Surrogate-model predictions

## cubic gold(110)/hexagonal Pt2B(0001) junction
estimated r2SCAN+rVV10 results
W_sep: 2.92 J/m^2

## cubic gallium nitride (110)/cubic hafnium oxide (110) junction
estimated r2SCAN+rVV10 results
W_sep: 1.72 J/m^2

## rhombohedral Pt2Te3(0001)/orthorhombic TaVO5(010) junction
estimated r2SCAN+rVV10 results
remark: this method failed a lab check: work of separation
W_sep: 0.28 J/m^2

## Pm-3m HfRu(111) on P63/mmc Ti3AlC2(0001)
estimated r2SCAN+rVV10 results
W_sep: 4.56 J/m^2

## rhombohedral RbDyS2(10-11)/cubic potassium fluoride (100) junction
estimated r2SCAN+rVV10 results
W_sep: 0.27 J/m^2

## cubic Ti3AlC(111)/rhombohedral nickel carbide (01-12) junction
estimated r2SCAN+rVV10 results
W_sep: 4.75 J/m^2

## orthorhombic diniobium carbide (011)/cubic aluminum(100) junction
estimated r2SCAN+rVV10 results
W_sep: 3.08 J/m^2

## Fm-3m Co2MnGa(110) on I-42d CaGeN2(001)
estimated r2SCAN+rVV10 results
remark: this method failed a lab check: work of separation
W_sep: 2.43 J/m^2

## C2/m Nb6C5(110) on P6/mmm YSi2(11-20)
estimated r2SCAN+rVV10 results
W_sep: 2.41 J/m^2

## cubic ZrRu(111)/cubic zinc sulfide (100) junction
estimated r2SCAN+rVV10 results
remark: this method failed a lab check: work of separation
W_sep: 2.72 J/m^2

## trigonal palladium ditelluride (0001)/monoclinic CuAl(001) junction
estimated r2SCAN+rVV10 results
W_sep: 1.48 J/m^2

## Fm-3m LaS(100) on Fm-3m Al(100)
estimated r2SCAN+rVV10 results
W_sep: 1.28 J/m^2

## Pm-3m TmIn3(100) on P63mc BeO(10-10)
estimated r2SCAN+rVV10 results
remark: this method failed a lab check: work of separation
W_sep: 1.17 J/m^2

## Be(0001) on HfO2(−111) (baddeleyite structure)
estimated r2SCAN+rVV10 results
remark: this method failed a lab check: a work of adhesion's change between two substrates
W_sep: 1.18 J/m^2

## hexagonal pentatitanium trisilicide (10-10)/hexagonal Pt2Ge(10-10) junction
estimated r2SCAN+rVV10 results
W_sep: 4.7 J/m^2

## hexagonal titanium(0001)/orthorhombic copper germanide (100) junction
estimated r2SCAN+rVV10 results
W_sep: 3.79 J/m^2